These calculated values have been blurred a little, so none is exact

4H-silicon carbide, boron–nitrogen complex (B_C–N_C) by approximate HSE06 hybrid DFT -> charge-state transition level (1+/0) referenced to the VBM 0.2 eV
α-quartz silicon dioxide (#154), zirconium–sodium complex (Zr_Si–Na_i) by approximate HSE06 hybrid DFT -> association energy (positive = bound) for neutral defects 0.29 eV